Estimates, from a fitted model

Each compound, then its ML-estimated formation enthalpy [eV/atom]
CaPbBr4 | -1.59
EuB3P4 | -0.63
AsIr | -0.33
HfCl0.7F3.3 | -3.62
CS | 0.37
TeO4 | -0.46
Al2Cu3Se3O15 | -1.37
As7Ag3 | 0.02
HfRbICl4 | -1.98
AgKS | -0.79
AuF | -0.55
FeNb3 (Pm-3n) | -0.06
NaKO3 | -1.13
Sn3Rb7ICl18 | -1.72
Tm2Rb3As3 | -0.94
BiVCo2 | 0.00
Na2SrCe3O7 | -3.26
VTe3 | -0.31
Ge6Sb6Se2Sn2Te15 | -0.21
PtSmSeF5 | -2.55
Zr0.6Hf0.4C | -1.09
Hf2N | -1.39
Hf2Pr5 | -0.06
EuI3 | -1.50